Approximate values from a learned model (not first-principles results).

LaAg2In (Fm-3m), neutral In vacancy, In-rich
functional: ML-DFT-r2SCAN
ΔEf: 2.22 eV